Machine-learning estimates for possibly hypothetical materials

- a-Ge17.1Nb14O69: ML-r2SCAN with HSE06's shift (remark: a learned potential made the glass; this method failed a lab check) refractive index (633 nm) 1.856